ML estimates for possibly hypothetical materials

compound  method  electron barrier [eV]
Cu(001)/Li3PO4(110) stack  ML-r2SCAN+rVV10 with HSE06 band edges  4.46
Au(001)/BaSO4(001) stack  ML-r2SCAN+rVV10 with HSE06 band edges  4.77
Zn(0001)/Sr-terminated SrSnO3(010) stack  ML-r2SCAN+rVV10 with HSE06 band edges  0.42
Os(0001)/SrO(001) stack  ML-r2SCAN+rVV10 with HSE06 band edges  2.77
W(110) on NaCl(110) (rock salt structure)  ML-r2SCAN+rVV10 with HSE06 band edges  2.11
Pd(001)/K-terminated KMgF3(001) stack  ML-r2SCAN+rVV10 with HSE06 band edges  5.69
In(101)/Ta3N5(011) stack  ML-r2SCAN+rVV10 with HSE06 band edges  -0.02
Ni(001) on ZnGa2O4(001) (spinel structure)  ML-r2SCAN+rVV10 with HSE06 band edges  1.12